Machine-learning estimates, not calculations

{"formula": "TiO(001)/Nb5Te4(110) junction", "xc": "estimated r²SCAN+rVV10", "ideal work of separation (W_sep) [J m-2]": 1.32}
{"formula": "P-6m2 WC(10-10) on P-421c Pd4Se(110)", "xc": "estimated r²SCAN+rVV10", "ideal work of separation (W_sep) [J m-2]": 3.52}
{"formula": "bcc W(110)/ScNbO4(110) junction", "xc": "estimated r²SCAN+rVV10", "remark": "this method failed a lab check: work of separation", "ideal work of separation (W_sep) [J m-2]": 1.55}
{"formula": "I-4 ZnGa2Se4(100) on P63mc GaN(11-20)", "xc": "estimated r²SCAN+rVV10", "ideal work of separation (W_sep) [J m-2]": 0.42}
{"formula": "TiSi2(010) (Cmcm)/tetragonal ZrO2(100) junction", "xc": "estimated r²SCAN+rVV10", "remark": "this method failed a lab check: work of separation", "ideal work of separation (W_sep) [J m-2]": 2.56}
{"formula": "MoO2(010) covered by Ce(001)", "xc": "estimated r²SCAN+rVV10", "remark": "this method has passed no lab check, and failed one on pairs that react", "separation work [J m-2]": 3.23}
{"formula": "NaCl(001) covered by Tl(0001)", "xc": "estimated r²SCAN+rVV10", "remark": "this method failed a lab check: a work of adhesion's change between two substrates", "separation work [J m-2]": 0.3}
{"formula": "P6/mmm TaB2(0001) on Im-3m Cs(110)", "xc": "estimated r²SCAN+rVV10", "ideal work of separation (W_sep) [J m-2]": 1.29}
{"formula": "P213 PdGa(110) on Im-3m W(110)", "xc": "estimated r²SCAN+rVV10", "ideal work of separation (W_sep) [J m-2]": 3.91}
{"formula": "F-43m CdSe(100) on Fdd2 Sr3As4(110)", "xc": "estimated r²SCAN+rVV10", "ideal work of separation (W_sep) [J m-2]": 0.82}
{"formula": "Bi4Se3(0001)/NiSi(111) junction", "xc": "estimated r²SCAN+rVV10", "ideal work of separation (W_sep) [J m-2]": 1.32}
{"formula": "Cu3NbS4(100)/PrAlO3(01-12) junction", "xc": "estimated r²SCAN+rVV10", "ideal work of separation (W_sep) [J m-2]": 1.25}
{"formula": "TiB2(0001)/VRh3(111) junction", "xc": "estimated r²SCAN+rVV10", "ideal work of separation (W_sep) [J m-2]": 5.76}
{"formula": "Cr5B3(101)/LaCuOS(001) junction", "xc": "estimated r²SCAN+rVV10", "remark": "this method failed a lab check: work of separation", "ideal work of separation (W_sep) [J m-2]": 2.81}
{"formula": "Ta2N(10-10)/Pd2B(010) junction", "xc": "estimated r²SCAN+rVV10", "ideal work of separation (W_sep) [J m-2]": 3.19}
{"formula": "NaInSe2(10-14)/GdNbO4(010) junction", "xc": "estimated r²SCAN+rVV10", "ideal work of separation (W_sep) [J m-2]": 0.41}
{"formula": "TiSi(001)/PtCoO2(0001) junction", "xc": "estimated r²SCAN+rVV10", "ideal work of separation (W_sep) [J m-2]": 5.83}
{"formula": "InTe(110)/SrTa2O6(100) junction", "xc": "estimated r²SCAN+rVV10", "remark": "this method failed a lab check: work of separation", "ideal work of separation (W_sep) [J m-2]": 0.58}
{"formula": "Pm-3m VTc(110) on P6/mmm LaZn5(10-10)", "xc": "estimated r²SCAN+rVV10", "ideal work of separation (W_sep) [J m-2]": 3.5}
{"formula": "Fm-3m ErSb(100) on I4/mmm Sr4P2O(001)", "xc": "estimated r²SCAN+rVV10", "remark": "this method failed a lab check: work of separation", "ideal work of separation (W_sep) [J m-2]": 0.69}
{"formula": "P63/mmc Ti2GaN(0001) on R-3m Bi(0001)", "xc": "estimated r²SCAN+rVV10", "ideal work of separation (W_sep) [J m-2]": 1.75}
{"formula": "Fm-3m Tl2PtCl6(100) on P42/mnm MgSb2O6(100)", "xc": "estimated r²SCAN+rVV10", "ideal work of separation (W_sep) [J m-2]": 0.25}
{"formula": "CoSi(110)/YH2(110) junction", "xc": "estimated r²SCAN+rVV10", "ideal work of separation (W_sep) [J m-2]": 1.93}
{"formula": "AuSn4(010)/YSe(100) junction", "xc": "estimated r²SCAN+rVV10", "ideal work of separation (W_sep) [J m-2]": 1.28}